These calculated values have been blurred a little, so none is exact

* polar orthorhombic hafnia (space group Pca2_1), vacancy–C defect pair (Va_O–C_O): approximate HSE binding energy for (C_O-Va_O)[3+] from C_O[+] + Va_O[2+] (isolated defects minus complex) 0.65 eV
* α-quartz silica (space group P3_221), Zr–F defect pair (Zr_Si–F_O): approximate HSE (+/-) thermodynamic transition level above the valence band edge 5.42 eV
* IGZO (space group P2/m), H–Al defect pair (H_i–Al_Zn), ordered alloy: approximate HSE (remark: at or just beyond a band edge in HSE06) (2+/0) thermodynamic transition level below the conduction band edge -0.64 eV
* monoclinic zirconium dioxide (space group P2_1/c), H–Si defect pair (H_i–Si_Zr): approximate HSE (remark: some electrons of Si_Zr(-2) may be the host's own) binding energy for Fermi energy at the conduction band edge (isolated defects minus complex) 0.99 eV
* alpha-quartz germania, Y–N defect pair (Y_Ge–N_O): approximate HSE (remark: N_O–Y_Ge can rearrange into a lower defect; Y_Ge can rearrange into a lower defect) binding energy for (N_O-Y_Ge)[0] from N_O[0] + Y_Ge[0] (isolated defects minus complex) 1.07 eV
* wurtzite zinc oxide (space group P6_3mc), H–N defect pair (H_i–N_O): approximate HSE binding energy for (N_O-H_i)[0] from N_O[-] + H_i[+] (isolated defects minus complex) 1.18 eV
* β-Ga2O3 (space group C2/m), Ge on Ga's site next to interstitial O: approximate HSE binding energy for Fermi energy at the conduction band edge (isolated defects minus complex) 1.11 eV
* 4H-SiC (space group P63mc), S on C's site next to interstitial C: approximate HSE (remark: S_C–C_i(+2) is lower with its parts further apart) (2+/+) thermodynamic transition level above the valence band edge 0.28 eV